{"compound": "Sr3CuO2(O2)2", "space_group": "P21/c, #14", "method": "ML-r2SCAN+U", "modulus of rigidity [GPa]": 36.8}
{"compound": "C10H18SnCl2N2O4", "space_group": "P21/c, #14", "method": "ML-r2SCAN+rVV10", "modulus of rigidity [GPa]": 6.2}